Rough figures, taken from calculations and perturbed at random

Si, substitutional selenium dopant complexed with a substitutional selenium dopant (Se_Si–Se_Si)
functional: approximate HSE06 hybrid DFT
charge-state transition level (0/1+) referenced to the VBM: 0.95 eV

AlN, carbon incorporated on the nitrogen sublattice complexed with scandium incorporated on the aluminum sublattice (C_N–Sc_Al)
functional: approximate HSE06 hybrid DFT
remark: C_N–Sc_Al(+4) may not be converged
charge-state transition level (3+/4+) referenced to the VBM: 0.99 eV

baddeleyite (ZrO2), aluminum incorporated on the zirconium sublattice complexed with aluminum incorporated on the zirconium sublattice (Al_Zr–Al_Zr)
functional: approximate HSE06 hybrid DFT
charge-state transition level (2-/0) referenced to the VBM: 2 eV